Output of a DFT surrogate for materials that may not exist (not calculations):

C12H12Cu3N8 in P-1 was studied in ML-r2SCAN+rVV10 shifted to the HSE06 gap, where its estimated onset above band gap equals 0.066 eV.